{"formula": "VTaO3", "sg": "Pm-3m", "case": "(110) facet", "xc": "ML-r2SCAN+rVV10", "electron work function [eV]": 3.77}
{"formula": "SrZnGe", "sg": "P63/mmc", "case": "(10-10) facet", "xc": "ML-r2SCAN meta-GGA", "electron work function [eV]": 2.77}